Machine-learning estimates, not calculations

According to ML-HSE06, the In_C-P_C complex in 4H-SiC (remark: shallow levels aren't counted) has a E(+2/+1) − E_VBM of 0.69 eV.
According to estimated HSE06, an empty O lattice site paired with K substituting for Si at nearest-neighbour distance in alpha-quartz SiO2 (P3221) (remark: shallow levels aren't counted) has a ε(-1/-2) − E_V of 5.06 eV.